Rough figures, taken from calculations and perturbed at random

zircon-type ZrSiO4, lanthanum atom occupying a zirconium lattice site complexed with a lanthanum atom occupying a zirconium lattice site (La_Zr–La_Zr)
functional: approximate HSE06
charge-state transition level (1-/2-) referenced to the VBM: 0.7 eV

alpha-quartz silicon dioxide [#154], magnesium atom occupying a silicon lattice site complexed with a sodium interstitial (Mg_Si–Na_i)
functional: approximate HSE06
remark: the host may rearrange around Mg_Si–Na_i(+2); the host may rearrange around Mg_Si–Na_i(+1)
charge-state transition level (2+/1+) referenced to the VBM: 0.33 eV

HfO2 [Pca21], Al on Hf's site next to Ti on Hf's site
functional: approximate HSE06
remark: the host may rearrange around Al_Hf–Ti_Hf(+1)
charge-state transition level (1+/0) referenced to the VBM: 0.94 eV

2H-tungsten diselenide, oxygen atom occupying a selenium lattice site complexed with the tungsten vacancy (O_Se–V_W)
functional: approximate HSE06
charge-state transition level (0/1-) referenced to the VBM: 0.21 eV

monoclinic zirconium dioxide [#14], oxygen vacancy (V_O)
functional: approximate HSE06
remark: at or just beyond a band edge in HSE06
charge-state transition level (1-/2-) referenced to the VBM: 5.21 eV

β-silicon nitride, silicon-on-nitrogen antisite complexed with an oxygen interstitial (Si_N–O_i)
functional: approximate HSE06
remark: Si_N–O_i(+3) can rearrange into a lower defect; the host may rearrange around Si_N–O_i(+3); Si_N–O_i(+1) can rearrange into a lower defect; the host may rearrange around Si_N–O_i(+1); Si_N–O_i can rearrange into a lower defect
charge-state transition level (3+/1+) referenced to the VBM: 0.7 eV

zinc blende ZnSe [#216], indium atom occupying a zinc lattice site complexed with a hydrogen interstitial (In_Zn–H_i)
functional: approximate HSE06
charge-state transition level (2+/0) referenced to the VBM: 1.16 eV

zinc blende gallium(III) arsenide [#216], nitrogen atom occupying an arsenic lattice site complexed with a hydrogen interstitial (N_As–H_i)
functional: approximate HSE06
remark: the host may rearrange around N_As–H_i(-1)
charge-state transition level (0/1-) referenced to the VBM: 0.85 eV

rutile stannic oxide, aluminum atom occupying a tin lattice site complexed with a zinc atom occupying a tin lattice site (Al_Sn–Zn_Sn)
functional: approximate HSE06
remark: the host may rearrange around Al_Sn–Zn_Sn(-1)
charge-state transition level (1-/2-) referenced to the VBM: 1.79 eV

wurtzite gallium(III) nitride [#186], beryllium atom occupying a gallium lattice site complexed with a cadmium atom occupying a gallium lattice site (Be_Ga–Cd_Ga)
functional: approximate HSE06
remark: the host may rearrange around Be_Ga–Cd_Ga(+1)
charge-state transition level (1+/1-) referenced to the VBM: 0.58 eV

HfZrO4 (HZO) [#7], silicon atom occupying a hafnium lattice site (Si_Hf), compositionally ordered alloy
functional: approximate HSE06
remark: some electrons of Si_Hf(-2) may be the host's own
charge-state transition level (1-/2-) referenced to the VBM: 4.99 eV

cubic diamond (carbon), boron substitutional complexed with a magnesium substitutional (B_C–Mg_C)
functional: approximate HSE06
charge-state transition level (0/1-) referenced to the VBM: 1.86 eV

wurtzite ZnO [P63mc], Cl on O's site next to Cu on Zn's site
functional: approximate HSE06
charge-state transition level (1+/0) referenced to the VBM: 2.23 eV

anatase (titania), aluminum atom occupying a titanium lattice site complexed with a magnesium atom occupying a titanium lattice site (Al_Ti–Mg_Ti)
functional: approximate HSE06
remark: the host may rearrange around Al_Ti–Mg_Ti(0)
charge-state transition level (0/3-) referenced to the VBM: 1.28 eV

c-indium(III) oxide, silicon atom occupying an indium lattice site complexed with the indium vacancy (Si_In–V_In)
functional: approximate HSE06
remark: the host may rearrange around Si_In–v_In(+1)
charge-state transition level (1+/2-) referenced to the VBM: 1.86 eV

β-gallium(III) oxide, iron atom occupying a gallium lattice site complexed with an indium atom occupying a gallium lattice site (Fe_Ga–In_Ga)
functional: approximate HSE06
charge-state transition level (1+/0) referenced to the VBM: 0.73 eV

hexagonal boron nitride, beryllium atom occupying a boron lattice site complexed with a beryllium atom occupying a boron lattice site (Be_B–Be_B)
functional: approximate HSE06
charge-state transition level (0/1-) referenced to the VBM: 0.84 eV

HfSiO4 (hafnium orthosilicate) [#141], hafnium–oxygen divacancy (V_Hf–V_O)
functional: approximate HSE06
remark: the host may rearrange around v_Hf–v_O(+3); v_Hf–v_O(+3) may not be converged; the host may rearrange around v_Hf–v_O(+2)
charge-state transition level (3+/2+) referenced to the VBM: 0.62 eV

α-stannous oxide, oxygen vacancy (V_O)
functional: approximate HSE06
charge-state transition level (2+/0) referenced to the VBM: 0.18 eV

alpha-aluminum oxide [#167], hafnium atom occupying an aluminum lattice site complexed with a silicon atom occupying an aluminum lattice site (Hf_Al–Si_Al)
functional: approximate HSE06
remark: Hf_Al–Si_Al(-4) can rearrange into a lower defect; some electrons of Hf_Al–Si_Al(-4) may be the host's own
charge-state transition level (2-/4-) referenced to the VBM: 7.8 eV

diamond-cubic germanium [#227], nitrogen substitutional (N_Ge)
functional: approximate HSE06
charge-state transition level (1+/0) referenced to the VBM: 0.13 eV

zinc-blende ZnS [F-43m], vacancy of S next to a vacancy of Zn
functional: approximate HSE06
remark: the host may rearrange around v_S–v_Zn(+2)
charge-state transition level (2+/0) referenced to the VBM: 0.31 eV

diamond cubic silicon, silver substitutional complexed with a hydrogen interstitial (Ag_Si–H_i)
functional: approximate HSE06
remark: at or just beyond a band edge in HSE06
charge-state transition level (1-/2-) referenced to the VBM: 1.54 eV

cubic calcium fluoride, calcium vacancy (V_Ca)
functional: approximate HSE06
charge-state transition level (1-/2-) referenced to the VBM: 2.38 eV